Learned estimates of DFT results:

| Crystal | Space group | Case | Method | Remark | Result |
|---|---|---|---|---|---|
| Ge₀.₅₄Mg₀.₄₆O₀.₈₃₅N₀.₄₇ glass | - | - | ML-DFT-HSE06 | a learned potential made the glass | predicted gap with tail states 3.5 eV |
| Ag2CdGeO4 | I-4 | - | ML-DFT-r2SCAN | - | static dielectric constant 13 |
| Ba₂PbTe₃ | No. 71 | - | ML-r2SCAN+rVV10 | - | hole mass 0.7 m_e |
| Hf₂ZrPd₉ | No. 123 | (101) surface plane | ML-DFT-r2SCAN | - | work function 4.4 eV |
| NbOF₃ | No. 19 | - | ML-DFT-HSE06 | - | electronic permittivity 2.9 |
| AgBSe2 | Cm | interstitial Se, in the growth that favours it most | ML-r2SCAN+rVV10 with HSE06 band edges | further charges may be stable | formation energy with Fermi level in mid gap 0.7 eV |
| cubic VRh₃ (110)/cubic Cu₂O (110) contact | - | - | ML-r2SCAN+rVV10 with HSE06 band edges | this method failed a lab check | electron barrier 0.8 eV |
| MgSi/amorphous ZrO₂ | - | - | ML-DFT-r2SCAN | a learned potential made the glass; this method failed a lab check | effective work function 3.6 eV |
| AgScSeS | No. 156 | - | ML-DFT-r2SCAN | - | electronic permittivity by r2SCAN 8 |
| Ba₂TiO₄ | No. 139 | (001) surface plane, from the bulk band edges | ML-DFT-r2SCAN | - | ionization energy 3.3 eV |
| Ca₄TaAl₆Co | No. 38 | - | ML-DFT-r2SCAN | - | plasma frequency 2.4 eV |
| SnRu₂Sb₂ | No. 139 | - | ML-DFT-r2SCAN | - | mean linear thermal expansion at 300 K 10 ppm/K |